Estimated by a model fitted to DFT

compound  theory  work of interfacial separation [J/m²]
C2/m NbSb2(001) on P-6m2 LiPd(10-10)  surrogate r2SCAN+rVV10  2.71